Values estimated by a neural network (not simulated directly)

Calculations on FeSb2O6 (P42/mnm) (at 300 K) with ML-r2SCAN+U yield a 100 × κC/(κP + κC) of 2.

With ML-r2SCAN meta-GGA, we obtain for Hf2Ni2C3 (#12) a reflectance at 550 nm of 46 %.

With ML-r2SCAN+rVV10, we obtain for B(10-11) [R-3m] with a HfS2(0001) [P-3m1] overlayer an interface dipole potential of 0.4 eV.

Calculations on NiGaAs (P-62m) with ML-r2SCAN meta-GGA yield an interband ε2 at 1 eV of 35.

Calculations on Lu3NbO7 (#63) with ML-r2SCAN meta-GGA yield a m*_DOS (electrons) of 3 m_0.

Calculations on the (010) surface of Ca2NbN3 (Cmc21) (from the bulk band edges) with ML-HSE06 hybrid DFT yield an electron affinity of 0.2 eV.

Calculations on Ta2IrSi2 (#71) with ML-r2SCAN meta-GGA yield an interband ε2 at 0.5 eV of 44.

With ML-r2SCAN meta-GGA, we obtain for SnPd4Co3 (#139) a spin polarization at the Fermi level of -44 %.

With ML-r2SCAN+U, we obtain for Sr3CdMn2O8 (#99) (at 300 K) a phonon thermal conductivity of 3.5 W/m·K.

With ML-r2SCAN+rVV10, we obtain for CuZn(110) on BaO-ended BaSnO3(001) (cubic perovskite structure) an equilibrium interfacial distance d0 of 2.7 Å.

Calculations on Zn3B2P2O9(HPO4)(OH)2 (#9) with ML-r2SCAN shifted to the HSE06 gap yield a constringence of 84.

With ML-r2SCAN shifted to the HSE06 gap, we obtain for Na2ScTiS4 (P2/m) a long-wavelength refractive index of 2.5.